These calculated values have been blurred a little, so none is exact.

The approximate DFT (r2SCAN) functional places the strongest segregation energy for nickel in molybdenum at 550 K at about -1.9 eV.
The approximate DFT (r2SCAN) data give the strongest segregation energy for Sn in Rh at 400 K as about -0.89 eV.
Using approximate DFT (r2SCAN), we find that the strongest segregation energy for the Na impurity in HCP Co at T = 600 K is about -0.7 eV.
With exchange and correlation described by approximate DFT (r2SCAN), the strongest segregation energy for fluorine in ruthenium at 650 K is about -2.1 eV.
Within the approximate DFT (r2SCAN) approximation, the strongest segregation energy for copper in silver at 700 K takes the value -0.52 eV.
System: technetium in tantalum at 600 K; functional: approximate DFT (r2SCAN); strongest segregation energy: about -0.10 eV.
In the case of Ge in Rh at 850 K, the strongest segregation energy from approximate DFT (r2SCAN) is about -0.7 eV.
Going by approximate DFT (r2SCAN), the strongest segregation energy for Zn in Pt at 650 K should be about 0.05 eV.
We consider iridium in copper at 750 K, for which the approximate DFT (r2SCAN) strongest segregation energy is -0.15 eV.
When lithium in silver at 500 K is treated with approximate DFT (r2SCAN), the strongest segregation energy is -0.13 eV.
Turning to zirconium in ruthenium at 850 K, the approximate DFT (r2SCAN) strongest segregation energy amounts to about -1.18 eV.
The table lists the approximate DFT (r2SCAN) strongest segregation energy for magnesium in palladium at 650 K as about 0.02 eV.
According to approximate DFT (r2SCAN), the strongest segregation energy for gallium in cobalt at 750 K equals about -0.54 eV.
